Compound	Symmetry	Method	Remark	Result
AlPtIn5	C2/m	ML-r2SCAN meta-GGA	-	room-temperature resistivity 22.1 μΩ-cm
tetragonal Fe2B (101) on zircon-type HfSiO4 (101), lattice match 2	-	ML-r²SCAN+rVV10	this method failed a lab check	work of separation 1.78 J/m^2
V12As7	P-6	ML-r2SCAN meta-GGA	-	estimated VBM–CBM gap 0.00 eV
Mo5Se8(010) slab	C2/m	ML-r2SCAN meta-GGA	-	WF 5.02 eV
Rb2CaIn2PoTe8	P21	ML-r²SCAN+rVV10	-	hole effective mass mp* 0.95 m₀
junction between Sn and SiSn (Sn fraction 0.53125), strained to Si (110)	-	ML-HSE06 with spin–orbit coupling	this method failed a lab check	band offset VBM(Sn) − VBM(Si0.46875Sn0.53125) 0.21 eV
ordered Na1.5Li0.5TaTi3N6	P-1	ML-r²SCAN, quasi-harmonic to first order	-	average linear CTE at 300 K (r2SCAN) 11.5 ppm/°C
amorphous In60Y25W15 oxide	-	ML-r2SCAN meta-GGA	a learned potential made the glass	static relative permittivity 17.8